Machine-learning estimates, not calculations

| compound | theory | remark | work of separation W_sep [J m-2] |
|---|---|---|---|
| Fm-3m Au(111) deposited on Fm-3m Yb(100) | surrogate r²SCAN+rVV10 | - | 2.79 |
| R-3m PtCoO2(0001) deposited on P-3m1 MgCl2(0001) | surrogate r²SCAN+rVV10 | this method failed a lab check: work of separation | 0.51 |
| Pm-3n Nb3Pt(100) on P21212 Pd7Se4(010) | surrogate r²SCAN+rVV10 | - | 4.09 |
| Pm-3m VRh3(110) deposited on I4/mmm TiH2(112) | surrogate r²SCAN+rVV10 | - | 3.39 |
| Fm-3m Al(100) deposited on F-43m GaAs(110) | surrogate r²SCAN+rVV10 | this method failed a lab check: work of separation | 1.14 |
| Cmcm Nb2B3(010) deposited on Pm-3m LaMg(110) | surrogate r²SCAN+rVV10 | - | 3.09 |
| Ir(111) coating on Mo-terminated Mo3Si(110) | surrogate r²SCAN+rVV10 | this method has passed no lab check, and failed one on pairs that react | 5.2 |
| Fm-3m Pd(100) on Pm-3m YPd3(100) | surrogate r²SCAN+rVV10 | - | 3.82 |
| P-62m Pd2Si(10-10) deposited on Fm-3m Li2Te(110) | surrogate r²SCAN+rVV10 | this method failed a lab check: work of separation | 1.13 |
| I4/mcm CuAl2(101) deposited on P6/mmm VB2(10-11) | surrogate r²SCAN+rVV10 | - | 2.56 |
| Fm-3m TiC(100) deposited on F-43m TiPtGe(110) | surrogate r²SCAN+rVV10 | this method failed a lab check: work of separation | 2.48 |
| Pmmn RuB2(100) deposited on Fm-3m Al(111) | surrogate r²SCAN+rVV10 | - | 2.87 |